Crystal & Theory & Remark & Result \\
\hline
amorphous Ge25Sb24Si4Te47 & ML-r²SCAN+D3 & a learned potential made the glass & estimated energy gap excluding band tails 0.97 eV \\
amorphous In45Si33Sn22 oxide & ML-r²SCAN+rVV10 & a learned potential made the glass & Young modulus 95 GPa \\